Output of a DFT surrogate for real and hypothetical materials (not first-principles results)

ML-r²SCAN with HSE06 band edges run on triclinic PdCs4C4SeO11 (P-1, no. 2), vacancy on the selenium sublattice (remark: further charges may be stable) finished: charge-state transition level (0/1-) referenced to the VBM = 2.38 eV
ML-HSE06 run on Hf2(CN2)N2 (P-3m1), Mn on Hf's site (remark: further charges may be stable) finished: charge-state transition level (0/1-) referenced to the VBM = 0.94 eV